Estimates only: a machine-learned model predicted what each named method would give, and no value below is a calculation or measurement. Some random noise has been added.

In the case of interstitial Ru next to interstitial Zr in CaF2 (Fm-3m), the association energy (positive = bound) for neutral pair from neutral constituents from ML-predicted HSE is about 1.3 eV.
Question: For Be on Si's site next to Zn on Si's site in diamond cubic Si (Fd-3m), what is the binding energy (positive if they attract) (between neutral defects) in ML-predicted HSE? Answer: about 1.19 eV.
The value we adopt for the ML-predicted r2SCAN+rVV10 work of adhesion (energy per area to part the interface into relaxed surfaces, leaving the impurity where the energy is lower) of the interface between Pt (111) and B-ended TiB2 (0001) (aluminium diboride structure) containing H at 1/4 monolayer coverage (remark: this method has passed no lab check, and failed one on pairs that react) is about 3.1 J m-2.
Using ML-predicted HSE, we find that the binding energy Eb (positive means attraction) for neutral defects for a boron interstitial paired with strontium on the germanium site (B_i–Sr_Ge) in zinc-blende Si0.5Ge0.5 (F-43m, compositionally ordered alloy) is about 3.30 eV.
In ML-predicted r²SCAN, the segregation energy associated with Zn occupying one Si site at the interface between amorphous ZrO1.71N0.19 and SiGe3 (001) (remark: an idealized interface; a learned potential made the glass) is -1.2 eV.
For the interface between Pd (111) and RuO2 (100) (rutile structure) containing 8.7 B atoms per square nanometre (remark: not checked against measurements), the relaxed work of separation expected from ML-predicted r²SCAN is 2.6 J m-2.
When a monovacancy with two Be and one Bi substituted in its first shell in silicon is treated with ML-predicted HSE, the total binding energy (energy released on assembling the neutral cluster from isolated neutral defects) is 5.46 eV.
Result for a P–vacancy defect pair (P_{Ga}–V_{N}) in alpha-GaN, ML-predicted HSE level, binding energy (positive if they attract) (between neutral defects): 0.62 eV.
The entry for a single Hf interstitial located at the Si (110)/YGe (CrB type) boundary (remark: an idealized interface) records the ML-predicted r²SCAN interfacial segregation energy (energy at the preferred interface site, taking the semiconductor interior as zero) as -2.5 eV.
Based on ML-predicted HSE, the E_b for neutral pair from neutral constituents (positive if bound) for the sulfur-nitrogen pair (S_Ge–Nᵢ) in zinc-blende SiGe (an ordered alloy) is estimated at about 2.0 eV.
Result for Os (0001) on PbF2 (110) (fluorite structure) with 5.1e14 atoms/cm² of Cl between them (remark: this method failed a lab check: a work of adhesion's change between two substrates), ML-predicted r2SCAN+rVV10 level, impurity-modified work of separation: 0.47 J m-2.
Result for O on C's site next to W on Si's site in 4H-SiC (P63mc), ML-predicted HSE level, Eb for neutral defects (positive means attraction): 2.7 eV.
According to ML-predicted HSE, the binding energy E_b (neutral pair from neutral constituents, positive means attraction) for the (Ca(Si) + Scᵢ) complex in Si equals 3.3 eV.
Q: What is the ML-predicted r2SCAN+rVV10 work of adhesion (energy per area to part the interface into relaxed surfaces, leaving the impurity where the energy is lower) for Sb (0001) on LaGaO3 (120) (orthorhombic perovskite structure) with Cl at an areal density of 12.2 nm^-2 where the two meet (remark: this method failed a lab check: a work of adhesion's change between two substrates)? A: 0.37 J m-2.
ML-predicted r2SCAN+rVV10 relaxed work of adhesion for an overlayer of Sn (100) on CoSi2 (111) (fluorite structure) with an amount of F equivalent to 1/2 ML at the buried interface (remark: this method has passed no lab check, and failed one on pairs that react): about 1.1 J m-2.
